Surrogate-model predictions

crystal & symmetry & case & functional & migration barrier [eV] \\
\hline
bixbyite Y$_2$O$_3$ & - & Ba$_{i}$ migration, q = +2 & ML-predicted DFT-HSE06 & 1.78 \\
zincblende ZnTe & - & Ge$_{i}$ migration, q = -2 & ML-DFT-HSE06 & 0.87 \\
zincblende AlAs & - & Be$_{i}$ migration, q = +2 & estimated DFT-r2SCAN & 0.56 \\
SiC & P63mc & Ru migration by the interstitial mechanism, 4H, charge +3 & ML-DFT-HSE06 & 2.97 \\
rhombohedral LiTaO$_3$ & - & As$_{i}$ migration, q = +5 & ML-estimated DFT-r2SCAN & 3.1 \\
wurtzite AlN & - & He$_{i}$ migration, q = +2 & estimated DFT-r2SCAN & 1.89 \\
rocksalt TaC & - & V$_{Ta}$-mediated Zr$_{Ta}$ diffusion & ML-DFT-r2SCAN & 4.93 \\
bulk 2H-MoS$_2$ & - & Sb$_{i}$ migration, q = -1 & ML-predicted DFT-r2SCAN & 0.92 \\
zircon-type HfSiO$_4$ & - & C$_{i}$ migration, q = 0 & estimated DFT-r2SCAN & 1.85 \\
BN & P63/mmc & Co migration by the interstitial mechanism, hexagonal, charge +1 & surrogate DFT-r2SCAN & 0.15 \\
bulk 2H-WS$_2$ & - & Si$_{i}$ migration, q = 0 & estimated DFT-r2SCAN & 0.89 \\
YOF & R-3m & Sb migration by the interstitial mechanism, rhombohedral, charge -1 & ML-DFT-HSE06 & 1.12 \\
SnO & P4/nmm & Ti migration by the interstitial mechanism, tetragonal, charge +2 & surrogate DFT-r2SCAN & 1.04 \\
SiO2 & P3221 & H migration by the interstitial mechanism, α-quartz, charge +1 & surrogate DFT-r2SCAN & 0.48 \\
ZnSe & F-43m & Fe migration by the vacancy mechanism, zinc-blende, on Zn's site, paired with a vacancy of Zn, charge -1 & estimated DFT-HSE06 & 1.38 \\
zircon-type ZrSiO$_4$ & - & As$_{i}$ migration, q = -1 & surrogate DFT-r2SCAN & 0.62 \\